Q: What does ML-r2SCAN+U give for Mg14NiMnO16 [Pmmm, no. 47] (temp. 300 K)?
A: The isotopically pure lattice thermal conductivity is 29.7 W/(m K).

Q: What does ML-PBE0 give for AlTiNbO6 [P21/c, no. 14]?
A: The estimated band gap is 5.13 eV.